Machine-learning estimates for possibly hypothetical materials (not simulated directly).

YTi2Co9 (No. 166)
functional: ML-r²SCAN
shear modulus: 49 GPa